* CuNiNbO<sub>4</sub> in Pca2<sub>1</sub>: ML-r2SCAN direction-averaged coefficient of linear thermal expansion (CLTE) at 300 K 8.2 ppm/°C
* CsBa2TiP3 in P-43n: ML-r²SCAN+rVV10 predicted band gap E<sub>g</sub> 1.26 eV
* MoGeAl<sub>2</sub> in I4/mmm, (101) slab: ML-r2SCAN γ<sub>surf</sub> 1.69 J/m²
* CdInPS in R3m, (0001) slab: ML-r²SCAN+rVV10 γ<sub>surf</sub> 0.87 J/m²
* Ga2MoSi2 in P4/mbm, (211) surface: ML-r2SCAN γ<sub>surf</sub> 0.94 J/m²
* β-Al<sub>0.75</sub>In<sub>0.5</sub>Ga<sub>0.75</sub>O<sub>3</sub>/β-AlGaO<sub>3</sub> interface, (010) orientation, at the in-plane lattice constant of β-Ga<sub>2</sub>O<sub>3</sub>: an ML model of a dielectric-dependent hybrid+SOC (remark: this method failed a lab check) barrier height for electrons going from the first layer to the second layer 1.14 eV
* DySbSe<sub>3</sub> in P1: ML-r²SCAN+rVV10 static relative permittivity 21.6
* LaS<sub>2</sub> (lanthanum disulfide) in Pnma, H<sub>i</sub> center, growth conditions giving the lowest defect formation energy: ML-r²SCAN with HSE06 band edges (remark: further charges may be stable) formation energy with the Fermi level at midgap 1.06 eV
* La<sub>6</sub>Mg<sub>23</sub>Ru in Fm-3m, (110) slab: ML-r2SCAN r²SCAN adsorption energy of CH<sub>3</sub> -0.04 eV
* NbV3O9 in Pnnm: ML-r²SCAN+U and HSE06 static relative permittivity 20.4
* Sr2ZnRuO6 in I4/m, (112) surface: ML-r²SCAN+rVV10 work function Φ 5.46 eV
* cubic Ca(110) contact to orthorhombic KNbO<sub>3</sub>(010): ML-r²SCAN+rVV10 with HSE06 band edges (remark: this method failed a lab check) Φ<sub>Bn</sub> -0.19 eV
* Na<sub>2</sub>Mo<sub>2</sub>O<sub>7</sub> (sodium dimolybdate) in P-1: ML-r2SCAN static relative permittivity 9.8
* Zr<sub>5</sub>CoPb<sub>3</sub> in P6<sub>3</sub>/mcm: ML-r2SCAN predicted band gap E<sub>g</sub> 0.00 eV
* Y<sub>3</sub>Rh<sub>6</sub>Ga<sub>5</sub> in Pmmn: ML-r2SCAN unscreened plasma frequency 2.93 eV
* Sr2Ca2ReN5 in I4, (130) surface: ML-r2SCAN γ<sub>surf</sub> 0.92 J/m²